Ba3 F11 Lu1 Rb2 in Pm-3m, no. 221
functional: ML-r2SCAN
Debye temperature from the first moment of the phonon density of states: 350 K

LaYO3 in R-3
functional: ML-r2SCAN
Debye temperature from the first moment of the phonon density of states: 530 K

Te2 W3 in I4/mmm, no. 139
functional: ML-r²SCAN+rVV10
Debye temperature from the first moment of the phonon density of states: 269 K

B1 K1 O2 in R-3c, no. 167
functional: ML-r2SCAN
Debye temperature from the first moment of the phonon density of states: 975 K

Cr2 Mn1 Se4 in Fd-3m, no. 227
functional: ML-r2SCAN
Debye temperature from the first moment of the phonon density of states: 337 K

S3 Sb4 Tl2 in Pmmn, no. 59
functional: ML-r2SCAN
Debye temperature from the first moment of the phonon density of states: 226 K

Nb3 O24 P6 Sb1 in R3, no. 146
functional: ML-r2SCAN
Debye temperature from the first moment of the phonon density of states: 939 K

As1 Ba1 Ga1 O5 in P-1, no. 2
functional: ML-r2SCAN
Debye temperature from the first moment of the phonon density of states: 693 K

Mg1 O3 Ru1 in R-3, no. 148
functional: ML-r2SCAN
Debye temperature from the first moment of the phonon density of states: 739 K

Cd1 Cu2 K1 Se4 in Ama2, no. 40
functional: ML-r2SCAN
Debye temperature from the first moment of the phonon density of states: 245 K

Al8 Ga8 Mo1 Pr3 in P4₂/mcm, no. 132
functional: ML-r2SCAN
Debye temperature from the first moment of the phonon density of states: 340 K

B4 Ge3 Li4 Y3 in Cm, no. 8
functional: ML-r2SCAN
Debye temperature from the first moment of the phonon density of states: 621 K